Estimates, from a fitted model

We note that B<sub>13</sub>As<sub>2</sub> has an ML-estimated bulk modulus of 170 GPa.
The tabulated ML-estimated compression modulus of CeTeBr is 61 GPa.
In what follows, the ML-estimated modulus of compression of Sr<sub>2</sub>Li<sub>2</sub>Cr<sub>3</sub>P<sub>8</sub> (strontium lithium chromium phosphide) is taken as 42 GPa.
At room temperature the ML-estimated volume modulus of Ni<sub>3</sub>Te (nickel telluride) is approximately 140 GPa.